Task: estimate the ML-HSE06 result for 71SiO2·29Sc2O3 glass (remark: a learned potential made the glass).
Answer: estimated electronic gap counting tail states 5.6 eV

Q: What does ML-r2SCAN+D3 give for Ge9As14Se77 glass (remark: a learned potential made the glass)?
A: The estimated Eg excluding tail states is 1.7 eV.

Task: estimate the ML-r2SCAN result for 81.3SiO2·9.9Al2O3·8.8TiO2 glass (remark: a learned potential made the glass).
Answer: estimated electronic gap counting tail states 3.4 eV

Task: estimate the ML-HSE06 result for Ga17Ge23As10Te8Se42 glass (remark: a learned potential made the glass).
Answer: estimated Eg excluding tail states 1.9 eV

Task: estimate the ML-r2SCAN+D3 result for Ge22Te78 glass (remark: a learned potential made the glass).
Answer: estimated Eg excluding tail states 0.9 eV

Task: estimate the ML-r2SCAN result for 26.7Ta2O5·51.9SiO2·21.5Y2O3 glass (remark: a learned potential made the glass).
Answer: estimated electronic gap counting tail states 4.0 eV

Q: What does ML-r2SCAN+D3 give for amorphous Ge35Sb13Se30Te22 (remark: a learned potential made the glass)?
A: The estimated Eg excluding tail states is 1.2 eV.

Q: What does ML-r2SCAN give for amorphous Si68Al32 oxynitride with 7% N (remark: a learned potential made the glass)?
A: The estimated electronic gap counting tail states is 4.2 eV.

Task: estimate the ML-HSE06 result for amorphous Si40La35Mg25 oxide (remark: a learned potential made the glass).
Answer: estimated electronic gap counting tail states 5.6 eV

Task: estimate the ML-HSE06 result for amorphous Si47Al29Sr21Y3 oxynitride with 15% N (remark: a learned potential made the glass).
Answer: estimated electronic gap counting tail states 4.6 eV

Q: What does ML-HSE06 give for Ge33As7Se60 glass (remark: a learned potential made the glass)?
A: The estimated Eg excluding tail states is 2.1 eV.

Task: estimate the ML-HSE06 result for 57.5Al2O3·42.5GeO2 glass (remark: a learned potential made the glass).
Answer: estimated electronic gap counting tail states 4.9 eV